Machine-learning estimates, not calculations

Cu2GeTe3(010) (Imm2) on a ScAl3(100) (Pm-3m) substrate; ML-r²SCAN+rVV10; work of separation (WoS) 1.27 J/m2
Ti2O(01-11) (P-3m1) on an Au2O3(110) (Fdd2) substrate; ML-r²SCAN+rVV10 (remark: this method failed a lab check: work of separation); work of separation (WoS) 6.61 J/m2
Im-3m Ta(111) on Fm-3m Ir2P(110); ML-r²SCAN+rVV10; work of separation (WoS) 5.35 J/m2
I-42m Ag2BaGeS4(100) on P4/mmm K2PtCl4(100); ML-r²SCAN+rVV10; work of separation (WoS) 0.25 J/m2
PtGe(101) (Pnma) on a La2BiO2(101) (I4/mmm) substrate; ML-r²SCAN+rVV10; work of separation (WoS) 1.37 J/m2
Ta2C(01-11) (P-3m1) on a Ta2O5(100) (C2/c) substrate; ML-r²SCAN+rVV10 (remark: this method failed a lab check: work of separation); work of separation (WoS) 2.15 J/m2
P-3m1 CaMg2N2(10-11) on P-1 CaGe2O5(010); ML-r²SCAN+rVV10; work of separation (WoS) 0.75 J/m2
Co2AlSi2(01-11) (P-3m1) on an IrP3(100) (Im-3) substrate; ML-r²SCAN+rVV10 (remark: this method failed a lab check: work of separation); work of separation (WoS) 2.1 J/m2
Immm V3B4(001) on P-3m1 Ta2C(01-11); ML-r²SCAN+rVV10; work of separation (WoS) 5.37 J/m2
Ti2GaC(0001) (P6_3/mmc) on a DyH2(111) (Fm-3m) substrate; ML-r²SCAN+rVV10; work of separation (WoS) 2.56 J/m2
Pm-3m NiAl(110) on C2/m TiO(20-1); ML-r²SCAN+rVV10; work of separation (WoS) 2.43 J/m2
Im-3m V(100) on Ccce AuSn4(110); ML-r²SCAN+rVV10; work of separation (WoS) 3.13 J/m2
PtSi(101) (Pnma) on a SrZn2P2(0001) (P-3m1) substrate; ML-r²SCAN+rVV10 (remark: this method failed a lab check: work of separation); work of separation (WoS) 1.44 J/m2
SrSn(010) (Cmcm) on a ZnTe(111)B (F-43m) substrate; ML-r²SCAN+rVV10 (remark: this method failed a lab check: work of separation); work of separation (WoS) 0.9 J/m2
NbSe2(0001) (P6_3/mmc) on an InN(11-20) (P6_3mc) substrate; ML-r²SCAN+rVV10 (remark: this method failed a lab check: work of separation); work of separation (WoS) 0.58 J/m2
SrNb4O6(001) (P4/mmm) on a Nb3Te(100) (Pm-3n) substrate; ML-r²SCAN+rVV10; work of separation (WoS) 1.72 J/m2